Output of a DFT surrogate for possibly hypothetical materials (not simulated directly)

ML-DFT (r2SCAN) run on SrCaYTaO6 in Pc finished: CBM effective mass = 1.33 m0
ML-DFT (r2SCAN) run on SnTe₂O₆ in P2₁/c, #14 finished: valence-band hole effective mass = 4.2 m0
ML-DFT (r2SCAN) run on Ga₃AgCa₃ in R-3, #148 finished: bulk elastic modulus = 43.0 GPa
ML-r2SCAN with HSE06 band edges run on RhGe contact to β-Ga₂O₃(010) (remark: this method failed a lab check) finished: n-type SBH = 0.82 eV
ML-DFT (r2SCAN) run on MgCaN in P2₁2₁2, #18 finished: plasma frequency = 2.69 eV
ML-DFT (r2SCAN) run on Ni2RuZn in P4/mmm finished: bulk elastic modulus = 209 GPa
ML-r2SCAN+rVV10 with HSE06 band edges run on AgAlSe₂(110) [I-42d]/CuGaS₂(110) [I-42d] heterojunction finished: valence band discontinuity ΔEv (positive if higher in the film) = -0.34 eV
ML-r2SCAN+rVV10 run on glassy S₄₀Te₃₄Ag₂₆ (remark: a learned potential made the glass) finished: formation energy relative to the pure elements = 0.06 eV/atom